Estimates for ideal, clean interfaces

BaO2 (001) on top of Li2CN2 (101); estimated r2SCAN+rVV10; work of separation: 0.48 J/m²
ZnO (0001)A on top of CdCl2 (0001); estimated r2SCAN+rVV10; work of separation: 0.74 J/m²
Ag (111) on top of TaRu (101); estimated r2SCAN+rVV10; work of separation: 2.87 J/m²
I4/mcm Nb5Si3(110) on Pm-3m FeNi3(111); estimated r2SCAN+rVV10; work of separation: 3.97 J/m²
ZnGeP2 (110) on top of As2Te3 (001); estimated r2SCAN+rVV10; work of separation: 0.46 J/m²
ZrSi2 (010) on top of LaZn (110); estimated r2SCAN+rVV10; work of separation: 2.66 J/m²
F-43m GaAs(111)A on R-3m RbSmS2(0001); estimated r2SCAN+rVV10; work of separation: 0.28 J/m²
P6/mmm YCu5(10-10) on P42/mmc PtS(101); estimated r2SCAN+rVV10 (remark: this method failed a lab check: work of separation); work of separation: 2.87 J/m²